Throughout this document, values are a machine-learned model's estimates of what the named functional would produce, not calculations or measurements. Some random noise has been added.

The table lists the ML-r2SCAN interface segregation energy (referenced to the dopant inside the semiconductor, negative if the best interface site attracts it) for N occupying one Si site at the Si(110) face beneath a layer of ZrB12 (remark: an idealized interface) as about -2.1 eV.
For a system consisting of the nearest-neighbour configuration of N on the P sublattice and an extra Ti atom between lattice sites in InP, the ML-HSE06 pair stabilization energy (energy saved by combining two neutral defects into a neutral complex) is about 1.2 eV.
The ML-HSE06 value of the pairing energy (isolated neutral defects minus neutral pair, positive if bound) for the Br-on-N substitution with Pt at an interstitial site as its nearest neighbour in AlN is 0.8 eV.
For one H atom in an interstitial position as a nearest neighbour of Se on the As sublattice in GaAs, the pairing energy (isolated neutral defects minus neutral pair, positive if bound) at the ML-HSE06 level of theory is 0.28 eV.
We consider an interstitial F atom where amorphous SiO1.22N0.52 meets Si(001) (remark: an idealized interface; a learned potential made the glass), for which the ML-r2SCAN segregation energy (negative when the best interface site is more stable than a site inside the semiconductor) is about -3.0 eV.
The ML-r2SCAN number for the dopant segregation energy (positive if the dopant prefers the semiconductor interior to every interface site) of the Pd/SiGe(001) heterointerface hosting C substituting for Si (remark: an idealized interface) is -0.6 eV.
For Na at an interstitial site held at a dopant-vacancy complex of composition Be3V in germanium (remark: all defects neutral), we find the ML-HSE06 interstitial trapping energy to be 2.35 eV.
